Surrogate-model predictions (not calculations).

When MgSc2TaBIr5 (space group P63mc) is calculated with ML-r²SCAN, the E_coh with spin-orbit coupling is 6.39 eV/atom.
We ran ML-r²SCAN on Nb3B2 (space group P4/mbm) and found that its E_coh with spin-orbit coupling is 7.03 eV/atom.
We ran ML-r2SCAN+rVV10 on CdPdCl6 (space group P-31c) and found that its E_coh with spin-orbit coupling is 2.60 eV/atom.
We ran ML-r²SCAN on Mn4GaSb12 (space group Im-3) and found that its E_coh with spin-orbit coupling is 2.71 eV/atom.
We ran ML-r²SCAN on Sr5LaCu7Ni3 (space group Amm2) and found that its E_coh with spin-orbit coupling is 3.40 eV/atom.
When LaPdIn3 (space group I4mm) is calculated with ML-r²SCAN, the E_coh with spin-orbit coupling is 3.62 eV/atom.
We ran ML-r²SCAN on Ti4BP (space group P4/mcc) and found that its E_coh with spin-orbit coupling is 5.50 eV/atom.
When Sr2RuPtMg4 (space group Amm2) is calculated with ML-r²SCAN, the E_coh with spin-orbit coupling is 3.03 eV/atom.
We ran ML-r²SCAN on Ir3Cu (space group P63/mmc) and found that its E_coh with spin-orbit coupling is 5.69 eV/atom.
We ran ML-r²SCAN on Rh2PtZn3 (space group P-3m1) and found that its E_coh with spin-orbit coupling is 3.86 eV/atom.
We ran ML-r²SCAN on La3Cd5 (space group Cmcm) and found that its E_coh with spin-orbit coupling is 2.51 eV/atom.
We ran ML-r²SCAN on Mo2Si3Zn (space group P4/mmm) and found that its E_coh with spin-orbit coupling is 4.67 eV/atom.
When Tl4Te2OCl10 (space group I4/mmm) is calculated with ML-r2SCAN+rVV10, the E_coh with spin-orbit coupling is 2.55 eV/atom.
We ran ML-r2SCAN+rVV10 on SrTaS3 (space group Pnma) and found that its E_coh with spin-orbit coupling is 5.48 eV/atom.
When LuNpSi9Ge15O52 (space group Cmmm) is calculated with ML-r²SCAN, the E_coh with spin-orbit coupling is 5.57 eV/atom.
We ran ML-r2SCAN+rVV10 on LiGeSe5 (space group P2/c) and found that its E_coh with spin-orbit coupling is 3.06 eV/atom.
We ran ML-r²SCAN on Mg5Zn2 (space group Ibam) and found that its E_coh with spin-orbit coupling is 1.72 eV/atom.
When Hf2Zr3In2Cu10 (space group I4mm) is calculated with ML-r²SCAN, the E_coh with spin-orbit coupling is 4.47 eV/atom.
We ran ML-r²SCAN on Hf6AlBi2 (space group P-62m) and found that its E_coh with spin-orbit coupling is 5.08 eV/atom.
We ran ML-r²SCAN on Hf3Pd2Zn (space group I4/mmm) and found that its E_coh with spin-orbit coupling is 5.09 eV/atom.
When CsNaGeSeS2 (space group C2/m) is calculated with ML-r2SCAN+rVV10, the E_coh with spin-orbit coupling is 3.45 eV/atom.
We ran ML-r²SCAN on CrCuAu (space group Cm) and found that its E_coh with spin-orbit coupling is 3.74 eV/atom.
We ran ML-r²SCAN on Rb2HfTe3O12 (space group R-3m) and found that its E_coh with spin-orbit coupling is 4.40 eV/atom.
We ran ML-r²SCAN on Ag3SbCl2F6 (space group C2/m) and found that its E_coh with spin-orbit coupling is 3.23 eV/atom.
We ran ML-r²SCAN on CsZnAmS3 (space group Cmcm) and found that its E_coh with spin-orbit coupling is 3.78 eV/atom.
We ran ML-r²SCAN on Ti4Nb8Ni3Bi6 (space group Pcca) and found that its E_coh with spin-orbit coupling is 4.61 eV/atom.
When La2Ag4GaSn3 (space group P-4m2) is calculated with ML-r²SCAN, the E_coh with spin-orbit coupling is 3.59 eV/atom.
When Mn12Sn (space group I4/mmm) is calculated with ML-r²SCAN, the E_coh with spin-orbit coupling is 3.20 eV/atom.
We ran ML-r²SCAN on Ca2BiTaO6 (space group R-3m) and found that its E_coh with spin-orbit coupling is 5.67 eV/atom.
When Nb3In4Se5Br2Cl9 (space group Fm-3) is calculated with ML-r2SCAN+rVV10, the E_coh with spin-orbit coupling is 3.70 eV/atom.
We ran ML-r²SCAN on ZrRhSn (space group P-62c) and found that its E_coh with spin-orbit coupling is 5.49 eV/atom.
When In2AgGa2 (space group P4/mbm) is calculated with ML-r²SCAN, the E_coh with spin-orbit coupling is 2.50 eV/atom.